ML estimates for materials that may not exist (not calculations).

crystal  symmetry  theory  hole effective mass m_p* [mₑ]
In₅As₃Se₃  #25  ML-r²SCAN+rVV10  0.61